Approximate values: calculated results with some random noise added.

For $\mathrm{Mo_{i}}$ migration in zircon-type ZrSiO$_4$ (I4$_1$/amd, charge state +6), approximate r2SCAN gives the upper bound on the migration barrier (in all three dimensions) as about 3.52 eV.
The approximate r²SCAN+rVV10 number for the work of separation of Ta$_2$C(0001) (P-3m1) on an InSb(111)A (F-43m) substrate (remark: this method failed a lab check: work of separation) is about 3.07 J/m².
For $\mathrm{Sb_{i}}$ migration in bulk 2H-tungsten(IV) sulfide (P6$_3$/mmc, charge state 0, unpaired electrons: 1) (remark: r2SCAN's barrier changed by -0.34 eV from the smaller supercell to the larger, so it may not be converged in the cell's size), the migration barrier (within the (0 0 1) plane) expected from approximate r2SCAN is 0.17 eV.
Using approximate r²SCAN+rVV10, we find that the unrelaxed work of separation for 1L-GeSe contacted by NbS$_2$ is about 0.37 J/m².
In the approximate r2SCAN description of $\mathrm{C_{O}}$ in baddeleyite (zirconium(IV) oxide) (remark: the host may rearrange around C_O(+4)), the transition level above valence band (+4/+3) is about 1.5 eV.
Going by approximate HSE06, the binding energy (positive if they attract) (between neutral defects) for a nearest-neighbor $\mathrm{Hf_{Zr}}$–$\mathrm{C_{O}}$ pair in monoclinic zirconium(IV) oxide (P2$_1$/c) should be about 0.33 eV.
The approximate HSE06 value of the transition level below conduction band (-1/-2) for a nearest-neighbor $\mathrm{Va_{C}}$–$\mathrm{B_{C}}$ pair in cubic diamond (carbon) is about 1.1 eV.
Based on approximate r2SCAN, the binding energy (positive if they attract) (v_In(+1) + v_O(+2) → v_In–v_O(+3)) for a vacancy of In next to a vacancy of O in bixbyite In2O3 (Ia-3) (remark: the host may rearrange around v_In–v_O(+3); the host may rearrange around v_In(+1)) is estimated at 0.60 eV.
